Estimated by a model fitted to DFT

compound	theory	remark	ideal work of separation [J/m2]
Pm-3m LuPd(100) on R-3c Al2O3(0001)	estimated r2SCAN+rVV10	this method failed a lab check: work of separation	2.42
Pb₂OClF (010)/CrN (100) stack	estimated r2SCAN+rVV10	-	0.71
P-62m Pd2Si(0001) on Cmcm CaAg(001)	estimated r2SCAN+rVV10	-	2.28
F-43m BeTe(110) on P63/mmc K3P(10-10)	estimated r2SCAN+rVV10	-	0.37
fcc Co (111)/Pb (100) stack	estimated r2SCAN+rVV10	-	2.13
P4/mmm TaRu(110) on Pnma IrGe(011)	estimated r2SCAN+rVV10	-	4.25
Pm-3m Pd3Sn(100) on Pm-3m NbRh3(100)	estimated r2SCAN+rVV10	-	5.54
P63/mmc Ta3AlC2(0001) on P-43m Cu3TaS4(110)	estimated r2SCAN+rVV10	this method failed a lab check: work of separation	2